| Crystal | Functional | Remark | E$_{c}$ − E$_{F}$ at the interface [eV] |
|---|---|---|---|
| I4/mmm Pt2Si(100) on P-1 Ca2V2O7(001) | ML-r2SCAN+rVV10 with HSE06 band edges | this method failed a lab check | 0.8 |
| Pm-3m CuAu3(100) on I-42d CuGaS2(101) | ML-r2SCAN+rVV10 with HSE06 band edges | this method failed a lab check | 1.3 |
| YSF(10-10) with a ScSb(100) overlayer | ML-r2SCAN+rVV10 with HSE06 band edges | this method failed a lab check | 0.5 |
| KNdS$_{2}$(10-14) with an Al(110) overlayer | ML-r2SCAN+rVV10 with HSE06 band edges | this method failed a lab check; 4f levels left out | 0.6 |
| Gd$_{2}$Ti$_{2}$O$_{7}$(110) with an InTe(110) overlayer | ML-r2SCAN+rVV10 with HSE06 band edges | this method failed a lab check; 4f levels left out | 0.9 |
| Pr$_{2}$O$_{2}$Te(103) with a TbHg(100) overlayer | ML-r2SCAN+rVV10 with HSE06 band edges | this method failed a lab check; 4f levels left out | 0.3 |
| Fm-3m Al(100) on P4/nmm BiOBr(001) | ML-r2SCAN+rVV10 with HSE06 band edges | this method failed a lab check | -0.4 |
| FeSi(100) with a Ti$_{5}$Si$_{3}$(0001) overlayer | ML-r2SCAN+rVV10 with HSE06 band edges | this method failed a lab check | 0.8 |
| AlGaAs$_{2}$(100) [zincblende (110)] with a TiN(100) overlayer | ML-r2SCAN+rVV10 with HSE06 band edges | this method failed a lab check | 1.1 |
| La$_{2}$O$_{2}$Se(01-11) with a RuAl(100) overlayer | ML-r2SCAN+rVV10 with HSE06 band edges | this method failed a lab check | 1.2 |
| monoclinic Ga$_{2}$O$_{3}$(100) with a NdCd(110) overlayer, fit 2 | ML-r2SCAN+rVV10 with HSE06 band edges | this method failed a lab check; 4f levels left out | 0.0 |
| CaO(100) with a WN(10-12) overlayer | ML-r2SCAN+rVV10 with HSE06 band edges | this method failed a lab check | 1.5 |
| Fddd TiGe2(001) on I4/mmm SnF4(001) | ML-r2SCAN+rVV10 with HSE06 band edges | this method failed a lab check | 0.0 |
| PbS(100) with a PdSb$_{2}$(111) overlayer | ML-r2SCAN+rVV10 with HSE06 band edges | this method failed a lab check | -0.1 |
| CsF(100) with a Mg(0001) overlayer | ML-r2SCAN+rVV10 with HSE06 band edges | this method failed a lab check | 1.9 |
| Bi$_{2}$Te$_{3}$(0001) with a HfC(100) overlayer | ML-r2SCAN+rVV10 with HSE06 band edges | this method failed a lab check | -0.7 |